Surrogate-model predictions

BaAgSb(0001) grown on LaOS(111); ML-estimated r2SCAN+rVV10; work of separation: 0.9 J/m²
Cu(111) on ZrSi2(001) (C49 structure); ML-estimated r2SCAN+rVV10 (remark: this method has passed no lab check, and failed one on pairs that react); work of separation: 2.8 J/m²